Approximate values from a learned model for known or invented materials (not calculations)

With ML-r²SCAN+rVV10 with HSE06 band edges, we obtain for 1L-WSSe (S side down) contacted by NiSi2 (111) (remark: this method failed a lab check) a Schottky barrier Φn of 0.54 eV.

With ML-r²SCAN+rVV10 with HSE06 band edges, we obtain for 1L-MoS2 contacted by Pt3Sn (111) (remark: this method failed a lab check) a Schottky barrier Φn of 0.69 eV.

Calculations on 1L-ZrS3 contacted by Pd (111) with ML-r²SCAN+rVV10 with HSE06 band edges (remark: this method failed a lab check) yield a Schottky barrier Φn of 0.43 eV.

Calculations on 1L-antimonene contacted by TiSe2 with ML-r²SCAN+rVV10 with HSE06 band edges (remark: this method failed a lab check) yield a Schottky barrier Φn of 1.59 eV.

Calculations on 1L-SnSe contacted by Mg (10-10) with ML-r²SCAN+rVV10 with HSE06 band edges (remark: this method failed a lab check) yield a Schottky barrier Φn of 0.37 eV.

Calculations on 1L-PdSe2 contacted by NbS2 with ML-r²SCAN+rVV10 with HSE06 band edges (remark: this method failed a lab check) yield a Schottky barrier Φn of 1.81 eV.

Calculations on monolayer MoS2 on Bi(01-12) with ML-r²SCAN+rVV10 with HSE06 band edges (remark: this method failed a lab check) yield a Schottky barrier Φn of 0.35 eV.

Calculations on 1L-HfSe2 contacted by PtTe with ML-r²SCAN+rVV10 with HSE06 band edges (remark: this method failed a lab check) yield a Schottky barrier Φn of 0.26 eV.

Calculations on 1L-h-BN contacted by VN (100) with ML-r²SCAN+rVV10 with HSE06 band edges (remark: this method failed a lab check) yield a Schottky barrier Φn of 2.41 eV.

With ML-r²SCAN+rVV10 with HSE06 band edges, we obtain for 1L-PtTe2 contacted by NiTe2 (remark: this method failed a lab check) a Schottky barrier Φn of 0.63 eV.

Calculations on monolayer WSi2N4 on Os(10-10) with ML-r²SCAN+rVV10 with HSE06 band edges (remark: this method failed a lab check) yield a Schottky barrier Φn of 1.12 eV.

Calculations on monolayer GeS on Pt3Sn(111) with ML-r²SCAN+rVV10 with HSE06 band edges (remark: this method failed a lab check) yield a Schottky barrier Φn of 1.18 eV.

With ML-r²SCAN+rVV10 with HSE06 band edges, we obtain for 1L-InSe contacted by graphite (remark: this method failed a lab check) a Schottky barrier Φn of 0.45 eV.

Calculations on 1L-WSi2N4 contacted by Au (111) with ML-r²SCAN+rVV10 with HSE06 band edges (remark: this method failed a lab check) yield a Schottky barrier Φn of 1.56 eV.

With ML-r²SCAN+rVV10 with HSE06 band edges, we obtain for 1L-α-In2Se3 (tetrahedral In down) contacted by Ir (100) (remark: this method failed a lab check) a Schottky barrier Φn of 0.12 eV.

Calculations on monolayer PdS2 on Fe(110) with ML-r²SCAN+rVV10 with HSE06 band edges (remark: this method failed a lab check) yield a Schottky barrier Φn of 0.92 eV.